Wherever a method is named below, the value is a machine-learned estimate of what it would give, not a calculation or measurement. Some random noise has been added.

Based on surrogate r2SCAN, the relaxed interfacial work of separation for CuAu(101) bonded to WO2(100) (tugarinovite structure) with a sheet density of 1.2e15 H atoms per cm² in between (remark: not checked against measurements) is estimated at 0.6 J/m².
The surrogate r2SCAN interfacial dopant segregation energy for an interstitial Cu atom at the interface of Si(111) with an overlayer of TiC (remark: an idealized interface) is -2.0 eV.
For the segregation energy per atom (most stable interface position minus a position inside the semiconductor) for one O atom in an interstitial position at the junction of PtAl2 and Si(110) (remark: an idealized interface), the surrogate r2SCAN value is -0.3 eV.
With the surrogate HSE06 functional, the neutral-interstitial binding energy for Ge containing the Ni_i defect attached to the SiV complex works out to 3.7 eV.
When the HfGe2 (C49)/Si(110) interface with Se occupying one Si site (remark: an idealized interface) is treated with surrogate r2SCAN, the minimum segregation energy (interface minus semiconductor interior, at the most favourable site) is about -2.14 eV.
[surrogate HSE06] The pair dissociation energy (energy needed to split the neutral pair into isolated neutral defects) for a defect pair in zinc-blende GaAs with interstitial Sc next to one Co atom in place of a host Ga atom is about 1.70 eV.
Q: What is the surrogate HSE06 pair binding strength (energy by which the neutral pair lies below its separate neutral constituents) for germanium containing the Na_i defect and Mn at an interstitial site as nearest neighbours? A: 0.9 eV.
Applied to a complex of the Zn interstitial and one B atom in place of a host Al atom at nearest-neighbour separation in θ-Al2O3 (remark: all defects neutral), surrogate HSE06 gives the defect-defect binding energy as 2.0 eV.
